Estimated by a model fitted to DFT

diamond cubic Si in Fd-3m, Bi_Si-Cr_i pair by surrogate HSE06 → neutral binding energy 0.26 eV
m-ZrO2, substitutional Cl on the O site next to Ag substituting for Zr by ML-estimated HSE06 → reaction energy gain for Ag_Zr(0) + Cl_O(+3) → Ag_Zr–Cl_O(+3) 1.69 eV